Surrogate-model predictions

## Ir3Si(101) with a Na(110) overlayer
surrogate r2SCAN+rVV10 results
work of separation: 1.81 J/m²